Estimates for ideal, clean interfaces

Zr(0001) on Al-terminated 211 MAX-type V$_{2}$AlC(0001)
functional: ML-r²SCAN+rVV10
remark: this method has passed no lab check, and failed one on pairs that react
W$_{sep}$: 3.47 J/m^2

cubic K(100) grown on cubic TbZn(100)
functional: ML-r²SCAN+rVV10
W$_{sep}$: 0.77 J/m^2

Pm-3m RuAl(110) on Im-3m Li(110)
functional: ML-r²SCAN+rVV10
W$_{sep}$: 2.31 J/m^2

Rb2PtCl6 (111) (Fm-3m) on top of CdBr2 (0001) (P6_3mc) [4H polytype]
functional: ML-r²SCAN+rVV10
W$_{sep}$: 0.22 J/m^2

cubic LaN(100) grown on cubic SrTiO$_{3}$(100)
functional: ML-r²SCAN+rVV10
W$_{sep}$: 3.56 J/m^2

hexagonal HfB$_{2}$(0001) grown on rhombohedral KYS$_{2}$(10-14)
functional: ML-r²SCAN+rVV10
remark: this method failed a lab check: work of separation
W$_{sep}$: 1.46 J/m^2

Pm-3m NbO(100) on Pm-3m LaPb3(100)
functional: ML-r²SCAN+rVV10
W$_{sep}$: 2.13 J/m^2

cubic Pt(110) grown on rhombohedral MnTiO$_{3}$(01-12)
functional: ML-r²SCAN+rVV10
remark: this method failed a lab check: work of separation
W$_{sep}$: 1.71 J/m^2